Within ML-r²SCAN, Ca2Pt4Si3As in P-4m2 is found to have an electronic density of states at the Fermi level N(E_F) of 0.414 per eV per atom.

NNi₃Tm in Pm3̄m, #221 was studied in ML-r²SCAN (remark: 4f moments left out), where its μ_0M equals 0.038 T.